Machine-learning estimates, not calculations

crystal	case	functional	result
θ-Al2O3	Al-site Ag with an adjacent Al vacancy carrying total charge -5	surrogate r2SCAN	migration enthalpy 2.38 eV
monoclinic HfO2	B on the Hf sublattice immediately neighbouring a single H interstitial	surrogate HSE06	binding energy for E_F pinned at the conduction band's bottom 0.49 eV
zinc-blende SiC	P in place of one C atom next to interstitial K	surrogate HSE06	association energy for P_C(+1) + K_i(+1) → P_C–K_i(+2) -0.36 eV